| Formula | Space group | Theory | Remark | Result |
|---|---|---|---|---|
| amorphous W79B14Nb7 | - | ML-r²SCAN | a learned potential made the glass | density ρ 16.5 g cm⁻³ |
| BaPdSiSn2 | P4/nmm | ML-r²SCAN | - | Drude plasma frequency 4.2 eV |
| LuTi in contact with ZrO2 | - | ML-r²SCAN | a learned potential made the glass; this method failed a lab check | WF_eff 3.6 eV |
| CdC2O2N2H6Cl2 | P-1 | ML-r2SCAN and r2SCAN+rVV10 | - | ε(0) 5.3 |